# Surrogate-model predictions (not calculations)

Calculations on Sr6(BV4O16)(VO4) in I-4c2, #120 with ML-r2SCAN yield a vibrational contribution to the free energy at 200 K of 57.0 meV per atom.
Calculations on CsCuS in Cmcm with ML-r²SCAN+rVV10 yield a vibrational contribution to the free energy at 200 K of -13.0 meV per atom.